Surrogate-model predictions

Compound	Space group	System	Method	Result
ZnTe	F-43m	substitutional C on the Te site in the first coordination shell of Al substituting for Zn	surrogate HSE06	pair binding energy at total charge -1 1.03 eV
α-Al2O3	-	Cu on Al's site next to interstitial O	ML-estimated HSE06	complex binding energy for total charge -1 0.62 eV
AlN	-	diffusing Bi interstitials carrying total charge +3, wurtzite	ML-predicted r2SCAN	long-range migration barrier 1.83 eV
Si-I	-	F_i-Na_i complex	surrogate HSE06	binding energy (positive if they attract) (F_i(-1) + Na_i(+1) → F_i–Na_i(0)) 0.82 eV
Ge-I	-	substitutional Te on the Ge site and the C interstitial on neighbouring sites	estimated HSE06	fixed-charge binding energy (q = +1) 0.93 eV
zinc-blende GaP	-	Be on Ga's site next to Nb on Ga's site	ML-estimated HSE06	complex binding energy for total charge -1 0.07 eV
4H-SiC	-	Fe at an interstitial site adjacent to the Nb_Si substitutional defect	ML-predicted HSE06	energy released by the reaction Nb_Si(-1) + Fe_i(0) → Nb_Si–Fe_i(-1) 0.86 eV
BeO	P63mc	migration of interstitial germanium, wurtzite, charge 0	ML-estimated HSE06	migration energy 1.04 eV
wurtzite ZnO	-	magnesium at a zinc site beside substitutional beryllium on the zinc sublattice	ML-estimated HSE06	binding energy (positive if they attract) (Be_Zn(0) + Mg_Zn(0) → Be_Zn–Mg_Zn(0)) -0.01 eV
cubic diamond (C)	-	nearest-neighbour pair of a single Cl interstitial and one N atom in place of a host C atom	ML-HSE06	charge-neutral pair binding energy 3.5 eV
WC-type TaN	#187	nitrogen-vacancy-assisted migration of nitrogen-site vanadium	estimated DFT-r2SCAN	migration barrier 4.66 eV
monoclinic HfO2	P21/c	one Li atom in place of a host Hf atom adjacent to In at a site normally held by Hf	ML-HSE06	binding energy of the pair in charge state +1 0.82 eV